Surrogate-model predictions

crystal & space group & system & theory & remark & result \\
\hline
diamond cubic Si & Fd-3m & C on Si's site next to interstitial vanadium (V, which isn't a vacancy) & ML-HSE06 hybrid DFT & shallow levels aren't counted & transition level above valence band (+2/+1) 0.32 eV \\
α-germanium & - & interstitial fluorine adjacent to interstitial nickel & surrogate HSE06 hybrid DFT & shallow levels aren't counted & transition level above valence band (+1/-1) 0.11 eV \\
rhombohedral LaAlO3 & R-3c & O on La's site next to Sn on Al's site & ML-predicted HSE06 hybrid DFT & shallow levels aren't counted & transition level above valence band (-2/-3) 4.37 eV \\
baddeleyite-type hafnium oxide & - & barium-for-hafnium substitution adjacent to a molybdenum-for-hafnium substitution & surrogate HSE06 hybrid DFT & shallow levels aren't counted & transition level above valence band (0/-1) 3.15 eV \\
c-indium oxide & - & hafnium-for-indium substitution adjacent to a sulfur-for-oxygen substitution & surrogate HSE06 hybrid DFT & shallow levels aren't counted & transition level above valence band (+7/+5) 0.52 eV \\
monoclinic ZrO2 & P21/c & Cl on O's site next to I on O's site & estimated HSE06 hybrid DFT & shallow levels aren't counted & transition level above valence band (-1/-2) 5.11 eV \\
alpha-Al2O3 & R-3c & Zn on Al's site next to interstitial Al & ML-estimated HSE06 hybrid DFT & shallow levels aren't counted & transition level above valence band (+2/0) 6.47 eV \\
α-quartz germanium dioxide & - & tellurium-for-oxygen substitution adjacent to interstitial chromium & estimated HSE06 hybrid DFT & shallow levels aren't counted & transition level above valence band (+1/0) 4.03 eV \\
molybdenite (molybdenum disulfide) & P6$_{3}$/mmc & tantalum-for-molybdenum substitution adjacent to an yttrium-for-molybdenum substitution & ML-predicted HSE06 hybrid DFT & shallow levels aren't counted & transition level above valence band (-2/-3) 1.05 eV \\
wurtzite zinc oxide & - & rhenium-for-zinc substitution adjacent to interstitial carbon & ML-HSE06 hybrid DFT & shallow levels aren't counted & transition level above valence band (+2/+1) 1.82 eV \\
zinc-blende cadmium telluride & - & hafnium-for-cadmium substitution adjacent to a silicon-for-cadmium substitution & ML-HSE06 hybrid DFT & shallow levels aren't counted & transition level above valence band (+4/+2) 0.7 eV \\
α-quartz SiO2 & P3221 & Ga on Si's site next to interstitial H & ML-predicted HSE06 hybrid DFT & shallow levels aren't counted & transition level above valence band (+1/0) 0.23 eV \\